{"compound": "BiSb3S6", "space_group": "P21/m", "system": "(100) surface, from the bulk band edges", "method": "ML-HSE06 hybrid DFT", "ionization energy [eV]": 5.57}
{"compound": "(10-1) BaLi2Ge2BiSe4S4 surface", "space_group": "Cm", "system": "from the bulk band edges", "method": "ML-r2SCAN meta-GGA", "ionization energy [eV]": 5.77}
{"compound": "(210) TiRhLaBaO6 surface", "space_group": "P21/m", "system": "from the bulk band edges", "method": "ML-HSE06 hybrid DFT", "ionization energy [eV]": 5.48}
{"compound": "(011) alpha-iodic acid surface", "system": "from the bulk band edges", "method": "ML-r2SCAN+rVV10", "ionization energy [eV]": 7.53}
{"compound": "(10-11) BiWTe3 surface", "space_group": "R3m", "system": "from the bulk band edges", "method": "ML-HSE06 hybrid DFT", "ionization energy [eV]": 4.87}
{"compound": "(100) Ni3CrP4O16 surface", "space_group": "Pm", "system": "from the bulk band edges", "method": "ML-r2SCAN meta-GGA", "ionization energy [eV]": 8.02}
{"compound": "La3AgO5", "space_group": "Pbcm", "system": "(111) surface, from the bulk band edges", "method": "ML-r2SCAN meta-GGA", "ionization energy [eV]": 4.50}
{"compound": "(010) Ti2Ta2Dy4Si2O19 surface", "space_group": "Pmmn", "system": "from the bulk band edges", "method": "ML-HSE06 hybrid DFT", "remark": "4f levels left out", "ionization energy [eV]": 8.21}
{"compound": "(110) tin diselenide surface", "space_group": "C2/m", "system": "from the bulk band edges", "method": "ML-HSE06 hybrid DFT", "ionization energy [eV]": 6.33}
{"compound": "(01-12) GaLaAg2O4 surface", "space_group": "P-3m1", "system": "from the bulk band edges", "method": "ML-r2SCAN meta-GGA", "ionization energy [eV]": 4.88}
{"compound": "(100) Mg2Ba2Sb3 surface", "space_group": "C2/m", "system": "from the bulk band edges", "method": "ML-HSE06 hybrid DFT", "ionization energy [eV]": 2.13}
{"compound": "(131) zinc diphosphide surface", "space_group": "Fmm2", "system": "from the bulk band edges", "method": "ML-HSE06 hybrid DFT", "ionization energy [eV]": 5.62}
{"compound": "Y2ScN3", "space_group": "Immm", "system": "(103) surface, from the bulk band edges", "method": "ML-HSE06 hybrid DFT", "ionization energy [eV]": 3.74}
{"compound": "(001) Sr4MgC4N8F2 surface", "space_group": "P21/c", "system": "from the bulk band edges", "method": "ML-HSE06 hybrid DFT", "ionization energy [eV]": 5.43}
{"compound": "(100) ordered AgGa0.5In0.5O2 surface", "space_group": "I-4", "system": "from the bulk band edges", "method": "ML-HSE06 hybrid DFT", "ionization energy [eV]": 6.95}
{"compound": "Ba2SrF6", "space_group": "Immm", "system": "(010) surface, from the bulk band edges", "method": "ML-r2SCAN meta-GGA", "ionization energy [eV]": 7.76}
{"compound": "(110) Au3La3As4 surface", "space_group": "I-43d", "system": "from the bulk band edges", "method": "ML-r2SCAN meta-GGA", "ionization energy [eV]": 4.57}
{"compound": "(10-12) Al2La6SiS14 surface", "space_group": "P3", "system": "from the bulk band edges", "method": "ML-HSE06 hybrid DFT", "ionization energy [eV]": 5.77}
{"compound": "(110) zinc fluoride surface", "space_group": "P42/mnm", "system": "from the bulk band edges", "method": "ML-r2SCAN meta-GGA", "ionization energy [eV]": 9.19}
{"compound": "(110) CaGaO4La surface", "space_group": "Ccc2", "system": "from the bulk band edges", "method": "ML-r2SCAN meta-GGA", "ionization energy [eV]": 5.43}
{"compound": "(105) zinc indium telluride surface", "space_group": "I-42m", "system": "from the bulk band edges", "method": "ML-HSE06 hybrid DFT", "ionization energy [eV]": 5.71}
{"compound": "(021) Nb3AmO9 surface", "space_group": "Pnma", "system": "from the bulk band edges", "method": "ML-HSE06 hybrid DFT", "ionization energy [eV]": 7.62}
{"compound": "Al2HfO5", "space_group": "Cmc21", "system": "(100) surface, from the bulk band edges", "method": "ML-HSE06 hybrid DFT", "ionization energy [eV]": 7.62}
{"compound": "(010) Ge2OS surface", "space_group": "Pmc21", "system": "from the bulk band edges", "method": "ML-HSE06 hybrid DFT", "ionization energy [eV]": 5.28}